Surrogate-model predictions

P63/mmc Zr(0001) on Fm-3m RbBr(110) was studied in ML-r²SCAN+rVV10 (remark: this method failed a lab check: work of separation), where its work of separation per unit area equals 0.63 J m⁻². bcc V (110) covered by orthorhombic V2C (010) was studied in ML-r²SCAN+rVV10, where its work of separation per unit area equals 5.24 J m⁻². Within ML-r²SCAN+rVV10, orthorhombic Ti9Se2 (100) covered by rhombohedral MoB2 (01-12) is found to have a work of separation per unit area of 4.98 J m⁻². Within ML-r²SCAN+rVV10, P4/mmm FePd(001) on C2/c Y2MoO6(100) (remark: this method failed a lab check: work of separation) is found to have a work of separation per unit area of 2.06 J m⁻².